These calculated values have been blurred a little, so none is exact.

For the E_b(sol–vac) (attraction positive) of diffusion of the Re_{Ru}-v_{Ru} complex in hcp Ru, approximate r2SCAN meta-GGA yields 0.1 eV.
For W migration by the vacancy mechanism in Ni (Fm-3m, fcc, on Ni's site, paired with a vacancy of Ni), we find the approximate r2SCAN meta-GGA E_b(sol–vac) (attraction positive) to be 0.11 eV.
The value we adopt for the approximate r2SCAN meta-GGA E_b(sol–vac) (attraction positive) of diffusion of the Au_{Al}-v_{Al} complex in fcc Al is 0.2 eV.
The entry for diffusion of the Cu_{Ni}-v_{Ni} complex in fcc Ni records the approximate r2SCAN meta-GGA E_b(sol–vac) (attraction positive) as about -0.01 eV.
For diffusion of the Cr_{Ru}-v_{Ru} complex in hcp Ru, approximate r2SCAN meta-GGA gives the E_b(sol–vac) (attraction positive) as about -0.01 eV.
According to approximate r2SCAN meta-GGA, the E_b(sol–vac) (attraction positive) for diffusion of the Pt_{Ti}-v_{Ti} complex in hcp Ti equals about 0.1 eV.
Within the approximate r2SCAN meta-GGA approximation, the E_b(sol–vac) (attraction positive) for diffusion of the W_{Ru}-v_{Ru} complex in hcp Ru takes the value about 0.05 eV.
The approximate r2SCAN meta-GGA functional places the E_b(sol–vac) (attraction positive) for diffusion of the Cr_{Ti}-v_{Ti} complex in hcp Ti at 0.08 eV.
For diffusion of the Ge_{Ti}-v_{Ti} complex in hcp Ti, approximate r2SCAN meta-GGA gives the E_b(sol–vac) (attraction positive) as 0.21 eV.
